# Estimates from a network trained on simulations (not calculations)

1. Ag6SnMoSe8 (P-1): ML-r²SCAN specific heat cv at 298 K 0.258 J g⁻¹ K⁻¹
2. YAgOSe (P21): ML-r2SCAN+rVV10 specific heat cv at 298 K 0.307 J g⁻¹ K⁻¹
3. CdIn4Br6 (P4/mnc): ML-r2SCAN+rVV10 specific heat cv at 298 K 0.256 J g⁻¹ K⁻¹
4. AgMgInSe3 (I-4): ML-r2SCAN+rVV10 specific heat cv at 298 K 0.292 J g⁻¹ K⁻¹
5. sodium cobalt oxide (R-3c): ML-r²SCAN specific heat cv at 298 K 0.623 J g⁻¹ K⁻¹
6. WB (Cmcm): ML-r²SCAN specific heat cv at 298 K 0.192 J g⁻¹ K⁻¹
7. Al5As3Se3 (Pmc21): ML-r2SCAN+rVV10 specific heat cv at 298 K 0.406 J g⁻¹ K⁻¹
8. NiZr6F15 (Im-3m): ML-r²SCAN specific heat cv at 298 K 0.535 J g⁻¹ K⁻¹
9. DyNaTe2 (P-421m): ML-r2SCAN+rVV10 specific heat cv at 298 K 0.218 J g⁻¹ K⁻¹
10. K2NaGaN2 (Ibam): ML-r2SCAN+rVV10 specific heat cv at 298 K 0.652 J g⁻¹ K⁻¹
11. SrSc4Fe2S2O7 (Pmmn): ML-r²SCAN specific heat cv at 298 K 0.583 J g⁻¹ K⁻¹
12. lithium terbium polyphosphate (C2/c): ML-r²SCAN specific heat cv at 298 K 0.579 J g⁻¹ K⁻¹
13. KCa6CdRuO14 (P31c): ML-r²SCAN specific heat cv at 298 K 0.647 J g⁻¹ K⁻¹
14. Cd2Cu2Ag12Ge2Se2O21 (P4/nmm): ML-r²SCAN specific heat cv at 298 K 0.364 J g⁻¹ K⁻¹
15. NaIrSe2 (Fd-3m): ML-r2SCAN+rVV10 specific heat cv at 298 K 0.251 J g⁻¹ K⁻¹
16. Ta4O7 (P-1): ML-r2SCAN+U specific heat cv at 298 K 0.252 J g⁻¹ K⁻¹